Machine-learning estimates, not calculations

compound  method  remark  work per unit area to separate the interface into two free surfaces [J/m2]
P-6m2 NbN(10-10) on R-3 BaSnF6(11-20)  surrogate r2SCAN+rVV10  this method failed a lab check: work of separation  0.51
Cu3Ge(100)/trigonal La2O3(0001) stack  surrogate r2SCAN+rVV10  this method failed a lab check: work of separation  0.74